compound; space group; system; theory; formation energy before relaxation [eV]
Th2SN; Cmcm; neutral v_Th, Th-rich; ML-r2SCAN meta-GGA; 2.73
Ag2HfTe3; C2/m; neutral Ag vacancy, Ag-rich; ML-r2SCAN meta-GGA; 0.58
Mg2Si3BN4; Cmmm; neutral v_B, B-rich; ML-r2SCAN meta-GGA; 3.36
Ca2CuO4; Fd-3m; neutral v_O, O-rich; ML-r²SCAN+U; 1.20
ordered ZrGe1.5Si0.5; C222_1; neutral v_Si, Si-rich; ML-r2SCAN meta-GGA; 1.94
TiPd6Cu; P4/mmm; neutral v_Cu, Cu-rich; ML-r2SCAN meta-GGA; 1.41
Ca21Mn8C12Pb7; Fm-3m; neutral v_C, C-rich; ML-r2SCAN meta-GGA; 1.76
SbO(VO4); P2_12_12_1; neutral Va_Sb, Sb-rich; ML-r2SCAN meta-GGA; 14.8
V3Mo3B4; Amm2; neutral Mo vacancy, Mo-rich; ML-r2SCAN meta-GGA; 3.62
Ti2GePb3; Pmmn; neutral v_Ti, Ti-rich; ML-r2SCAN meta-GGA; 1.47
Mg2Rh3Ge2; R3m; neutral v_Mg, Mg-rich; ML-r2SCAN meta-GGA; 2.27
V5In3O12; P-62m; neutral Va_In, In-rich; ML-r2SCAN meta-GGA; 3.59